Machine-learning estimates for possibly hypothetical materials (not first-principles results).

Pt9 Sc2 Ta1 [P4/mmm, #123] / ML-DFT (r2SCAN) / real part of the relative permittivity at 633 nm: 19.7
Pd3 S4 Sm1 [Pm-3n, #223] / ML-DFT (r2SCAN) / real part of the relative permittivity at 633 nm: 10.1